Machine-learning estimates, not calculations

## P-3m1 Ag2F(10-10) on Fddd SrN6(001)
surrogate r²SCAN+rVV10 results
remark: this method failed a lab check: work of separation
ideal work of separation: 0.76 J/m²

## hexagonal MoTe2 (0001)/cubic BaZrO3 (100) interface
surrogate r²SCAN+rVV10 results
ideal work of separation: 0.48 J/m²

## tetragonal Hf3Te2 (001)/rhombohedral MgCN2 (01-12) interface
surrogate r²SCAN+rVV10 results
remark: this method failed a lab check: work of separation
ideal work of separation: 0.34 J/m²

## I4/mmm HfH2(112) on P4/nmm Ta2Se(001)
surrogate r²SCAN+rVV10 results
ideal work of separation: 1.26 J/m²

## tetragonal TiAl (110)/rhombohedral RbLuS2 (0001) interface
surrogate r²SCAN+rVV10 results
remark: this method failed a lab check: work of separation
ideal work of separation: 0.29 J/m²

## monoclinic CuAl (11-2)/cubic CdF2 (110) interface
surrogate r²SCAN+rVV10 results
remark: this method failed a lab check: work of separation
ideal work of separation: 1.38 J/m²

## β-Zr2N2S (0001)/hexagonal GaN (0001)A interface
surrogate r²SCAN+rVV10 results
ideal work of separation: 3.02 J/m²

## hexagonal Pd2Ge (11-21)/cubic TiW (110) [bcc (110)] interface
surrogate r²SCAN+rVV10 results
ideal work of separation: 3.97 J/m²

## I4/mcm W5Si3(110) on Fd-3m MgCu2(110)
surrogate r²SCAN+rVV10 results
ideal work of separation: 3.72 J/m²

## cubic LaH2 (111)/rock-salt KH (100) interface
surrogate r²SCAN+rVV10 results
remark: this method failed a lab check: work of separation
ideal work of separation: 0.36 J/m²

## fcc Pt (110)/cubic PbTe (110) interface
surrogate r²SCAN+rVV10 results
remark: this method failed a lab check: work of separation
ideal work of separation: 2.2 J/m²

## Be (0001)/B-terminated YB2 (0001) interface
surrogate r²SCAN+rVV10 results
remark: this method has passed no lab check, and failed one on pairs that react
ideal work of separation: 4.35 J/m²

## cubic Ca3SnO (110)/cubic Mg2Sn (110) interface
surrogate r²SCAN+rVV10 results
ideal work of separation: 1.15 J/m²

## Pb (111)/rutile-type GeO2 (101) interface
surrogate r²SCAN+rVV10 results
remark: this method failed a lab check: a work of adhesion's change between two substrates
ideal work of separation: 0.68 J/m²

## trigonal Ta2C (01-11)/orthorhombic IrSi (010) interface
surrogate r²SCAN+rVV10 results
ideal work of separation: 3.8 J/m²

## Pnma MoGe2(001) on P21/c HfO2(11-1)
surrogate r²SCAN+rVV10 results
remark: this method failed a lab check: work of separation
ideal work of separation: 1.58 J/m²